Estimated by a model fitted to DFT

| Compound | Symmetry | Case | Method | Remark | Result |
|---|---|---|---|---|---|
| α-Al2O3 | - | interstitial C with Zn on the Al sublattice as its nearest neighbour | surrogate HSE06 | shallow levels aren't counted | energy of the 0/-1 transition below the conduction band bottom 3.67 eV |
| 4H-SiC | P63mc | N on Si's site next to interstitial Fe | ML-estimated HSE06 | shallow levels aren't counted | transition level below conduction band (+1/0) 1.2 eV |
| α-quartz SiO2 | - | complex of substitutional Se on the O site and substitutional Ga on the O site at nearest-neighbour separation | ML-estimated HSE06 | shallow levels aren't counted | distance of the +2/+1 level below the conduction band 5.89 eV |
| monoclinic ZrO2 | P21/c | C_Zr-F_i complex | surrogate HSE06 | shallow levels aren't counted | depth of the 0/-1 level below the CBM 3.83 eV |
| InGaZnO4 | P2/m | missing Zn atom beside a Hf_Zn substitution, an ordered alloy | ML-HSE06 | shallow levels aren't counted | distance of the +2/+1 level below the conduction band 2.5 eV |